| Compound | Functional | Result |
|---|---|---|
| scandium chloride (0001) (R-3) on barium orthovanadate (0001) (R-3m) | ML-r²SCAN+rVV10 with HSE06 band edges | valence band discontinuity ΔE_v (positive if higher in ScCl3) -3.16 eV |
| magnesium oxide (100) (Fm-3m) on rubidium telluride (111) (Fm-3m), coincidence cell 2 | ML-r²SCAN+rVV10 with HSE06 band edges | valence band discontinuity ΔE_v (positive if higher in MgO) -1.95 eV |